Properties predicted by machine learning for real and hypothetical materials.

ML-DFT (r2SCAN) gives a neutral O vacancy in MgSc2O4 (Fd-3m) (O-rich) an E_form of 7.14 eV.

ML-r²SCAN+rVV10 gives a neutral missing S atom in tetragonal Na7GdS2 (I41md) (S-rich) an E_form of 4.48 eV.

ML-DFT (r2SCAN) gives a neutral O vacancy in Si3O (P-31c) (O-rich) an E_form of 4.85 eV.

ML-r²SCAN+rVV10 predicts that a neutral missing Se atom in orthorhombic CsPa2ZnSe4 (Cmcm) (Se-rich) has an E_form of 4.23 eV.

ML-DFT (r2SCAN) gives a neutral missing O atom in orthorhombic Rb6Mg2VCu2ClO10 (Pbcm) (O-rich) an E_form of 1.46 eV.

ML-r²SCAN+rVV10 predicts that a neutral Sb vacancy in YMgSb (P1) (Sb-rich) has an E_form of 3.68 eV.

ML-hybrid DFT (HSE06) gives a neutral O vacancy in Mg2TaNb3O12 (P-31m) (O-rich) an E_form of 5.57 eV.

ML-DFT (r2SCAN) gives a neutral missing Ni atom in antiperovskite Ni3ZnC (Ni-rich) an E_form of 0.68 eV.

ML-DFT (r2SCAN) gives a neutral Ti vacancy in In2TiO5 (Pnma) (Ti-rich) an E_form of 14.02 eV.

ML-DFT (r2SCAN) predicts that a neutral La vacancy in La3As (Pnma) (La-rich) has an E_form of 1.43 eV.

ML-DFT (r2SCAN) predicts that a neutral missing Fe atom in monoclinic MnFe3AuN4 (Cm) (Fe-rich) has an E_form of 2.02 eV.

ML-r²SCAN+U predicts that a neutral missing O atom in orthorhombic SrFeSi4O10 (Imm2) (O-rich) has an E_form of 5.51 eV.